Estimated by a model fitted to DFT

Compound, Theory, Remark, Result
Ba3V2O8 (0001) with a LaH2 (110) overlayer, ML-r2SCAN+rVV10, this method failed a lab check: work of separation, work of separation per unit area 0.63 J/m2
CsAgO (110) with a Hf5Te4 (110) overlayer, ML-r2SCAN+rVV10, this method failed a lab check: work of separation, work of separation per unit area 0.4 J/m2
ScTaO4 (010) with a LaNi2 (110) overlayer, ML-r2SCAN+rVV10, this method failed a lab check: work of separation, work of separation per unit area 1.26 J/m2
PtS (110) with a La2GeI2 (0001) overlayer, ML-r2SCAN+rVV10, -, work of separation per unit area 0.28 J/m2
Ta3N5 (001) with a Nb2O5 (100) overlayer, ML-r2SCAN+rVV10, -, work of separation per unit area 1.42 J/m2
YPt2 (110) with a PaAs2 (001) overlayer, ML-r2SCAN+rVV10, -, work of separation per unit area 2.36 J/m2
Im-3m Cs(111) on R-3 ZnGeO3(0001), ML-r2SCAN+rVV10, this method failed a lab check: work of separation, work of separation per unit area 0.93 J/m2
Zr (0001)/Ti-ended 211 MAX-type Ti2GaC (0001), ML-r2SCAN+rVV10, "this method has passed no lab check, and failed one on pairs that react", interface separation energy 4.07 J/m2
P63/mmc BaAgSb(10-10) on Fd-3m C(100), ML-r2SCAN+rVV10, -, work of separation per unit area 1.11 J/m2
CuAlSe2 (110) with a ZrW2 (110) overlayer, ML-r2SCAN+rVV10, this method failed a lab check: work of separation, work of separation per unit area 2.93 J/m2
Li3As (0001) with a Hf5Si3 (0001) overlayer, ML-r2SCAN+rVV10, this method failed a lab check: work of separation, work of separation per unit area 2.2 J/m2
NaBiO3 (0001) with a BaCu2O2 (100) overlayer, ML-r2SCAN+rVV10, -, work of separation per unit area 1.24 J/m2
Pm-3m ZrRu(100) on Fm-3m HgF2(111), ML-r2SCAN+rVV10, this method failed a lab check: work of separation, work of separation per unit area 4.96 J/m2
I4/mcm Mo5Si3(100) on I-43d Cu15Si4(100), ML-r2SCAN+rVV10, -, work of separation per unit area 4.1 J/m2
KErS2 (0001) with a Hf (10-10) overlayer, ML-r2SCAN+rVV10, this method failed a lab check: work of separation, work of separation per unit area 0.34 J/m2
Bi (0001)/B-ended aluminium diboride-type MgB2 (10−14), ML-r2SCAN+rVV10, "this method has passed no lab check, and failed one on pairs that react", interface separation energy 0.74 J/m2
NiSi (111) with an AuSn (0001) overlayer, ML-r2SCAN+rVV10, -, work of separation per unit area 2.47 J/m2
P63/mmc Ti(0001) on Pnma SrNbO3(101), ML-r2SCAN+rVV10, -, work of separation per unit area 3.35 J/m2
Fm-3m NdSe(100) on P42/mnm TaO2(100), ML-r2SCAN+rVV10, -, work of separation per unit area 1.33 J/m2
Sr2NBr (10-14) with an YSF (10-10) overlayer, ML-r2SCAN+rVV10, -, work of separation per unit area 0.52 J/m2
Tl (0001)/rock salt-type LiCl (001), ML-r2SCAN+rVV10, this method failed a lab check: a work of adhesion's change between two substrates, interface separation energy 0.31 J/m2
GaAs (110) with a Li2Te (110) overlayer, ML-r2SCAN+rVV10, -, work of separation per unit area 0.38 J/m2
Zn(0001) on C(111) (diamond structure), ML-r2SCAN+rVV10, this method failed its lab check, interface separation energy 0.67 J/m2
Ba3In2O6 (001) with a ZrW2 (110) overlayer, ML-r2SCAN+rVV10, this method failed a lab check: work of separation, work of separation per unit area 2.12 J/m2